Machine-learning estimates, not calculations

ML-estimated r²SCAN+rVV10 gives the orthorhombic CaAg (010)/hexagonal AlB2 (0001) interface a work of separation of 2.18 J/m².